Estimated by a model fitted to DFT

Formula, System, Method, Remark, Depth of the -1/-2 level below the CBM [eV]
wurtzite GaN, nearest-neighbour configuration of one Be atom in place of a host Ga atom and substitutional Na on the Ga site, ML-estimated HSE06, shallow levels aren't counted, 2.06